Machine-learning estimates, not calculations

When a nearest-neighbor pair of Sc on the Si site and Bi at a C site in 4H-SiC is calculated with ML-estimated HSE06 (remark: shallow levels aren't counted), the transition level above valence band (0/-2) is 3.04 eV.
We ran ML-predicted HSE06 on As on Hf's site next to Sr on Hf's site in monoclinic HfO2 and found that its binding energy associated with As_Hf(-1) + Sr_Hf(-2) → As_Hf–Sr_Hf(-3) is 0.01 eV.
When a vanadium interstitial adjacent to a S-for-O substitution in C-type Y2O3 is calculated with surrogate DFT-HSE06, the pair binding energy for neutral pair from neutral constituents (> 0 is attractive) is 0.44 eV.
When P at an As site next to P in place of one Ga atom in zinc-blende GaAs is calculated with ML-HSE06, the binding energy (positive if they attract) (between neutral defects) is 0.56 eV.
We ran surrogate HSE06 on the Sr_Zr substitutional defect directly beside one Cu atom in an interstitial position in monoclinic ZrO2 and found that its defect-pair binding energy for Sr_Zr(0) + Cu_i(+2) → Sr_Zr–Cu_i(+2) is 0.25 eV.
When interstitial Ni with charge +1 in LiTaO3 (R3c) (rhombohedral) is calculated with surrogate r2SCAN, the migration enthalpy is 1.17 eV.
We ran ML-predicted HSE06 on the first-neighbour pair formed by Mo at a site normally held by Ga and one S atom in place of a host O atom in β-Ga2O3 (C2/m) and found that its fixed-charge binding energy (q = +2) is -0.12 eV.
We ran ML-estimated HSE06 on one Ge atom in place of a host Ga atom in the first coordination shell of a single Be interstitial in wurtzite GaN and found that its binding energy of the +1 complex is 0 eV.